Rough figures, taken from calculations and perturbed at random

{"formula": "monoclinic HfO2", "case": "F_O substitution", "xc": "approximate HSE06", "E(+1/0) − E_VBM [eV]": 5.19}
{"formula": "α-quartz SiO2", "case": "complex of N on the O sublattice and a vacancy left by a missing O atom at nearest-neighbour separation", "xc": "approximate HSE06", "remark": "N_O–v_O(+2) has rearranged away from the named sites; N_O–v_O(+1) has rearranged away from the named sites", "+2/+1 charge-state transition energy above the VBM [eV]": 0.81}
{"formula": "alpha-Al2O3", "sg": "R-3c", "case": "complex of carbon substituting for aluminum and a V_Al vacancy", "xc": "approximate HSE06", "+3/+2 ionization level above the VBM [eV]": 0.01}
{"formula": "anatase TiO2", "sg": "I41/amd", "case": "Mg_Ti-Nb_Ti complex", "xc": "approximate HSE06", "remark": "the host may rearrange around Mg_Ti–Nb_Ti(+1)", "position of the +1/-1 level above the VBM [eV]": 0.73}